# Estimates from a network trained on simulations for possibly hypothetical materials

Crystal & Space group & Case & Theory & Remark & Result \\
\hline
La4Ga2O9 & P21/c & interstitial La & ML-HSE06 & further charges may be stable & acceptor level (0/-1) above Ev 4.90 eV \\
interface between TiAl(101) and MgWO4(010) & - & - & ML-r²SCAN+rVV10 with HSE06 band edges & - & φBn 0.44 eV \\
Ca-Sn-Bi compound Ca3SnBi2 & Cmcm & (1 0 0) slab & an ML model of the study of adsorption in HSE06+D4 (starting from r²SCAN's structures) & - & H2O adsorption energy (HSE06+D4) -0.87 eV \\
Ca-Au-Sn compound CaAu6Sn & P-1 & - & ML-r2SCAN & - & enthalpy of formation -0.31 eV/atom \\
HfSi24Mo7(0 1 0) surface & Cm & - & ML-r2SCAN & - & surface energy 1.82 J/m^2 \\
C13H10N2O4 & P2_1 & - & ML-HSE06 & - & clamped-ion dielectric permittivity ε(∞) 3.01 \\
CaHf0.25Sn0.75O3/SrSnO3 heterojunction, pseudomorphic on K0.5Ag0.5TaO3(001) & - & - & an ML model of a dielectric-dependent hybrid with spin–orbit coupling & this method failed a lab check & conduction band offset (SrSnO3 relative to CaHf0.25Sn0.75O3) -1.14 eV \\
BaCaVF7 (barium calcium vanadium fluoride) & P2_1/c & (1 2 -1) slab, from the bulk band edges & ML-r²SCAN+U & - & E_vac − E_VBM 6.00 eV \\